Rough figures, taken from calculations and perturbed at random

approximate HSE06 gives the Zr-on-Hf substitution as a nearest neighbour of the Al_Hf substitutional defect in polar orthorhombic HfO2 a reaction energy gain for Al_Hf(0) + Zr_Hf(0) → Al_Hf–Zr_Hf(0) of 0.45 eV.